Estimated by a model fitted to DFT

| Crystal | Theory | Remark | W_sep [J/m²] |
|---|---|---|---|
| Cr2AlC (0001) (P63/mmc)/V3B2 (110) (P4/mbm) | ML-estimated r²SCAN+rVV10 | - | 5.76 |
| In (101) in contact with fluorite-structured PbF2 (111) | ML-estimated r²SCAN+rVV10 | this method failed a lab check: a work of adhesion's change between two substrates | 0.46 |
| P-31m SrSb2O6(10-11) on P42/nmc HfO2(100) | ML-estimated r²SCAN+rVV10 | - | 1.88 |
| Pm-3m ZrRu(110) on Pm-3m KMgH3(110) | ML-estimated r²SCAN+rVV10 | this method failed a lab check: work of separation | 1.95 |
| Ni3C (01-12) (R-3c)/CaAg (010) (Cmcm) | ML-estimated r²SCAN+rVV10 | - | 2.92 |
| Rb2P3 (111) (Fmmm)/RbSmSe2 (0001) (R-3m) | ML-estimated r²SCAN+rVV10 | - | 0.24 |
| Ni (111) in contact with ZrO2 (110) (polar orthorhombic hafnia type) | ML-estimated r²SCAN+rVV10 | this method failed a lab check: a work of adhesion's change between two substrates | 1.78 |
| ZrB12 (100) (Fm-3m)/HfO2 (010) (Pbca) | ML-estimated r²SCAN+rVV10 | this method failed a lab check: work of separation | 2.76 |